Calculated results with some random noise added

Q: What does approximate DFT-HSE06 give for interstitial H next to interstitial O in HfZrO4 in Pc (an ordered alloy)?
A: The (+2/+1) double donor level above the valence band is 0.63 eV.